A fitted model's guesses for real and hypothetical materials (not calculations)

ML-r2SCAN and r2SCAN+rVV10 predicts that Li2PtCl6 (space group P21/c) has an electronic permittivity of 3.8.

ML-DFT-HSE06 gives Ca₈AuAs₅ (space group I4̄) an electronic permittivity of 10.

ML-r2SCAN+U and HSE06 gives MnZr₂GeO₆ (space group R3) an electronic permittivity of 4.7.

ML-r2SCANh gives MgAs₂O₆ (space group C2/m) an electronic permittivity of 3.3.

ML-DFT-HSE06 gives melilite-type Y₂Be₂GeO₇ an electronic permittivity of 3.4.

ML-DFT-HSE06 predicts that Ag13P4N10F3 (space group P-1) has an electronic permittivity of 5.5.

ML-HSE06, on the structure from r2SCAN+U predicts that RbNa₂GaO₄ (space group I4̄2m) has an electronic permittivity of 2.6.

ML-r2SCAN+U and HSE06 predicts that KOsONCl₅ (space group P2₁/m) has an electronic permittivity of 3.3.

ML-DFT-HSE06 predicts that CsNdS₂ (space group P6₃/mmc) has an electronic permittivity of 4.5.

ML-DFT-r2SCAN predicts that LiMg₆GaO₈ (space group Fm3̄m) has an electronic permittivity by r2SCAN of 3.1.

ML-HSE06, on the structure from r2SCAN+U predicts that SrLaCrRuO₆ (space group P2/c) has an electronic permittivity of 6.1.

ML-DFT-r2SCAN predicts that Ba₂Y₃Si₂O₉(BO₃) (space group Cc) has an electronic permittivity by r2SCAN of 3.3.

ML-DFT-r2SCAN gives Ba₂Sc₂O₅ (space group Pbam) an electronic permittivity by r2SCAN of 4.1.

ML-DFT-HSE06 predicts that germanium monosulfide (space group P3₂21) has an electronic permittivity of 10.

ML-DFT-HSE06 predicts that PrBi8BrO13 (space group P63/mmc) has an electronic permittivity of 5.3.

ML-DFT-HSE06 gives ZnNbF6 (space group P63mc) an electronic permittivity of 2.2.